Approximate values: calculated results with some random noise added.

The approximate r2SCAN value of the (+1/+2) CTL above the VBM for La replacing Hf next to N replacing O (La_Hf–N_O) in monoclinic HfO2 (remark: La_Hf–N_O(+2) has rearranged away from the named sites; the host may rearrange around La_Hf–N_O(+2); La_Hf–N_O(+1) has rearranged away from the named sites; the host may rearrange around La_Hf–N_O(+1)) is 0.60 eV.
Our approximate r2SCAN estimate of the Eb (solute–vacancy, positive = attractive) for vacancy-assisted diffusion of substitutional Ta on Au sites in Au is 0.1 eV.
The short answer is that the approximate HSE06 interfacial segregation energy (Ge bulk reference) for P in place of Ge at the interface of GaAs on Ge(110) (1.46×10¹⁴ per cm²) is -0.10 eV.
Our approximate HSE06+SOC estimate of the conduction band step from the first layer to the second layer for Al0.8125Ga0.1875P/AlP on GaP0.9375Sb0.0625(001) is -0.23 eV.
Within the approximate r2SCAN approximation, the dopant energy at the interface relative to that in bulk GaAs for Cd substituting for Al or Ga at the AlAs/GaAs(001) interface (0.78·10¹⁴ at./cm²) takes the value 0.02 eV.
For Al replacing Ti next to Mg replacing Ti (Al_Ti–Mg_Ti) in anatase (TiO2) (remark: the host may rearrange around Al_Ti–Mg_Ti(+1); a lower state of Al_Ti–Mg_Ti(+1) may be missing; the host may rearrange around Mg_Ti(+1)), approximate HSE06 gives the binding energy ((Al_Ti-Mg_Ti)^{•} formed from Al_Ti^{×} + Mg_Ti^{•}, positive if bound) as about 1.67 eV.
With the approximate HSE06 functional, the interfacial segregation energy (Si bulk reference) for Be incorporated on Ge or Si sites at the boundary between the Ge layer and the underlying Si(110) (1.59·10¹⁴ at./cm²) works out to -1.30 eV.
For ZrSi2 on top of AlSb (001) (remark: this method failed a lab check: a barrier's change between two contacts on one III–V crystal; this method failed a lab check: a barrier's change between two nitrides or other such compounds on Si or Ge), approximate r²SCAN with HSE06 band edges gives the Schottky barrier height for holes as about 0.6 eV.
